1. amorphous Ni58Ti28Si14 oxide: ML-r²SCAN+rVV10 (remark: a learned potential made the glass) Young's modulus 105 GPa
2. monoclinic La2AcPuO8 (P2/m, No. 10): ML-r²SCAN hole mass 2.4 m_e